Estimates from a network trained on simulations (not first-principles results)

With ML-DFT-r2SCAN, we obtain for Ti3Rh4W intermetallic (R-3m) an interband contribution to ε2 at 0.75 eV of 50.2.
Calculations on Ti2AlFe3 intermetallic (P4/mmm) with ML-DFT-r2SCAN yield a real permittivity ε′ at 633 nm of 18.5.
With ML-DFT-r2SCAN, we obtain for ZrLaGe (zirconium lanthanum germanide) (P4/nmm) a single-crystal elastic constant C13 of 41 GPa.
With ML-r2SCAN shifted to the HSE06 gap, we obtain for CsRhF4 (C2/c) a Δn at 589 nm of 0.131.
With ML-DFT-r2SCAN, we obtain for Sb2Ag4ZnSi3 (P-4m2) an interband contribution to ε2 at 1 eV of 25.9.
Calculations on CrIrGa2 intermetallic (Fm-3m) with ML-DFT-r2SCAN yield an estimated band gap in the presence of spin-orbit coupling of 0.00 eV.
With ML-DFT-r2SCAN, we obtain for Ca2YAl8Ni3P2 (R-3m) an interband contribution to ε2 at 0.5 eV of 41.0.
Calculations on P4/mbm Hf3Si2(100) on I-4m2 KGa3(110) with ML-r2SCAN+rVV10 yield an interface dipole Δ of -0.07 eV.
With ML-DFT-r2SCAN, we obtain for Ba6Ag5In intermetallic (Immm) an average interband dielectric loss factor ε″ over the 800–2500 nm band of 19.8.
With ML-DFT-r2SCAN, we obtain for YAgSn6 (P4/mmm) a lowest bare plasma energy over all polarisations of 5.06 eV.
With ML-r2SCAN+rVV10, we obtain for LaYIn2Ga2Se8 (P-1) (absolute temperature 300 K) a percentage of the inverse lifetime of heat-carrying phonons due to four-phonon collisions of 13.9.
Calculations on Ru2Be2P (ruthenium beryllium phosphide) (P4/mbm) with ML-DFT-r2SCAN yield an imaginary part of the relative permittivity at 633 nm of 18.7.